Predictions of a model fitted to DFT for known or invented materials (not calculations):

When C_O in Y3ONS2 (space group C2/m) is calculated with ML-r2SCAN with HSE06 band edges (remark: further charges may be stable), the transition level above valence band (+1/0) is 1.61 eV. We ran ML-r2SCAN+rVV10 on In2GdNaI6 (space group C2) and found that its hole mass is 0.99 m_e.